Surrogate-model predictions

Formula; Theory; Remark; Work of separation W_sep [J m-2]
P63/mmc Tc(0001) on Fd-3m LaRh2(111); estimated r2SCAN+rVV10; -; 3.21
Ge (110) on Ba3P4 (010); estimated r2SCAN+rVV10; -; 1.14
Fm-3m NaI(110) on F-43m ZnSe(110); estimated r2SCAN+rVV10; -; 0.26
Cu (100) on LiH (100); estimated r2SCAN+rVV10; this method failed a lab check: work of separation; 0.91